Within ML-DFT (r2SCAN), Nd₂ONF (C2/m, no. 12) is found to have a valence-band hole effective mass of 2.9 m_e.
R-3m PdCoO2(01-12) on P21/m ZrSe3(001) was studied in ML-r²SCAN+rVV10 with HSE06 band edges (remark: this method failed a lab check), where its electron Schottky barrier equals 0.2 eV.